Machine-learning estimates, not calculations

{"compound": "diamond cubic Si", "space_group": "Fd-3m", "system": "Ti_Si-Li_i complex", "method": "surrogate HSE06", "neutral-state association energy [eV]": 0.17}
{"compound": "B3 AlAs", "system": "nearest-neighbor pair of substitutional Mo on the Al sublattice and Al on the As site", "method": "ML-HSE06", "binding energy (Fermi level at the valence band's top) [eV]": 0.53}